Rough figures, taken from calculations and perturbed at random

| compound | symmetry | system | theory | remark | result |
|---|---|---|---|---|---|
| 4H-SiC | P63mc | Cl on C's site next to a vacancy of C | approximate HSE06 | Cl_C–v_C(+1) has rearranged away from the named sites | double donor level (+2/+1) above Ev 1.74 eV |
| monoclinic hafnium oxide | P2₁/c, monoclinic | Ca_Hf-Sr_Hf pair | approximate HSE06 | the host may rearrange around Ca_Hf–Sr_Hf(0); the host may rearrange around Ca_Hf(0); the host may rearrange around Sr_Hf(0) | pairing energy (> 0 is attractive) for neutral defects 0.33 eV |
| HZO | Pc, monoclinic | Ga_Hf-W_Hf pair, an ordered alloy | approximate HSE06 | a level of Ga_Hf–W_Hf may be missing | pairing energy (> 0 is attractive) for neutral defects 3.08 eV |
| α-alumina | - | F_O-N_O pair | approximate HSE06 | - | triple donor level (+3/+2) above Ev 0.87 eV |
| disilicon dinitride oxide | Cmc2₁, orthorhombic | N_O-v_O pair | approximate HSE06 | - | double acceptor level (-1/-2) above Ev 6.36 eV |
| h-BN | P63/mmc | N on B's site | approximate HSE06 | - | donor level (+1/0) above Ev 1.98 eV |
| m-zirconia | - | Cl_O-v_O pair | approximate HSE06 | - | pairing energy (> 0 is attractive) for EF = Ev + Eg/2 0.34 eV |
| gallium nitride | - | Be_Ga-Mn_Ga pair | approximate HSE06 | - | acceptor level (0/-1) above Ev 1.71 eV |
| alpha-quartz silica | P3₂21, trigonal | Hf_Si-Mg_Si pair | approximate HSE06 | the host may rearrange around Hf_Si–Mg_Si(0); the host may rearrange around Mg_Si(0) | pairing energy (> 0 is attractive) for Hf_Si⁰ + Mg_Si⁰ -> (Hf_Si–Mg_Si)⁰ 1.5 eV |
| gallium antimonide | - | migration of the Ru interstitial, q = 0, unpaired electrons: 2 | approximate r2SCAN | The search reached its limit of time before it had tried every likely hop, so a lower path is likelier than usual | E_mig for 3D diffusion 0.54 eV |
| Si | Fd-3m | C migration by the vacancy mechanism, diamond-cubic, on Si's site, paired with a vacancy of Si, charge 0, unpaired electrons: 2 | approximate HSE06 | If the spin changes on the way, to 0 unpaired electrons, the barrier in r2SCAN could be as low as 2.46 eV; If the spin changes on the way, to 0 unpaired electrons, the barrier in HSE06 could be as low as 2.37 eV | E_mig for 3D diffusion 2.35 eV |
| β-silicon nitride | - | P_Si-Oᵢ pair | approximate HSE06 | - | pairing energy (> 0 is attractive) for neutral defects 3.36 eV |
| diamond-cubic Ge | Fd-3m | S on Ge's site next to S on Ge's site | approximate HSE06 | - | pairing energy (> 0 is attractive) for n-type limit, EF = Ec 1.77 eV |
| rutile GeO2 | P42/mnm | Sb on Ge's site next to a vacancy of Ge | approximate HSE06 | v_Ge(-4) may not be converged; v_Ge can rearrange into a lower defect | pairing energy (> 0 is attractive) for Sb_Ge⁺¹ + v_Ge⁻⁴ -> (Sb_Ge–v_Ge)⁻³ 1.72 eV |
| monoclinic gallium oxide | - | S_O-Oᵢ pair | approximate HSE06 | S_O–O_i(+4) can rearrange into a lower defect; S_O–O_i(+4) may not be converged; S_O–O_i(+2) has rearranged away from the named sites; the host may rearrange around S_O–O_i(+4) | transition level (+4/+2) above Ev 0.33 eV |
| cubic yttrium oxide | Ia3̄, cubic | Zr_Y-v_O pair | approximate HSE06 | - | pairing energy (> 0 is attractive) for Zr_Y⁻¹ + v_O⁰ -> (Zr_Y–v_O)⁻¹ 0.6 eV |